Estimates, from a fitted model

For each compound: ML-estimated formation enthalpy [eV per atom]; ML-estimated highest optical mode frequency [cm⁻¹]
Tl3Bi5Te4Se5 -0.31 140
SnSeO4 -1.37 860
Tm2TeO2 -3.25 500
AuAl3 -0.31 330
Y2.94Ho0.06SbO3 -3.12 540
In8H11N5 -0.03 2100
LaGe3 (P63/mmc) -0.58 210
KBi -0.44 130